Machine-learning estimates for possibly hypothetical materials:

[ML-r2SCAN+U+rVV10 shifted to the HSE06 gap] tetragonal FeO6SbV (space group P4_2nm, no. 102): static refractive index n(0) = 2.3
[ML-r2SCAN+U shifted to the HSE06 gap] tetragonal FeO4P2 (space group P4_2/mbc, no. 135): static refractive index n(0) = 1.8
[ML-r2SCAN+U shifted to the HSE06 gap] Fe3Al5O12 (space group C2/m): static refractive index n(0) = 1.9
[ML-r2SCAN shifted to the HSE06 gap] trigonal HfLi7N11Ta2Zr3 (space group P3m1, no. 156): static refractive index n(0) = 2.7